NaCaInBr6 (space group P-31c, no. 163) | ML-r2SCAN+rVV10 | effective mass of holes: 4.3 m₀
Bi2YTaO7 (space group P4, no. 75) | ML-r2SCAN | effective mass of holes: 2.20 m₀
Ca2DyNbO6 (space group Fm-3m, no. 225) | ML-r2SCAN | effective mass of holes: 1.71 m₀
Si4H10C12O3F2 (space group P-1, no. 2) | ML-r2SCAN+rVV10 | effective mass of holes: 4.8 m₀